Estimates, from a fitted model

Columns: ML-estimated IP [electron-volts]; ML-estimated melting point [kelvin]; ML-estimated Debye characteristic temperature [K]; ML-estimated thermal conductivity [W/(cm K)]; ML-estimated atomic volume [Å³]
Tl3Bi2I9 (space group P-3m1) = 6.27 670 100 0.0032 42
Na2Ga2SiS6 = 6.53 1000 270 0.014 23
TeO = 6.16 920 220 0.043 18.9
CaCuSF (space group P4/nmm) = 4.96 1500 380 0.020 15.5
CuPbSeF = 5.12 1100 210 0.0075 18.6
AgGaS1.99Se0.01 = 6.77 1200 250 0.012 21
As0.33P0.67 = 5.09 940 270 0.15 20
KTaN2 (potassium tantalum nitride) = 3.55 1600 290 0.067 17.6
Cs3Al2I9 (cesium aluminum iodide) = 6.19 690 96 0.0039 46
ErTlIClO5 = 7.97 1100 220 0.011 17.5
BaMg2As2 (space group I4/mmm) = 4.30 1800 320 0.046 27
K6Li3Zn6Sb7 (potassium lithium zinc antimonide) = 3.00 980 220 0.015 28
Xe0.94F0.06 = 8.93 200 72 0.016 56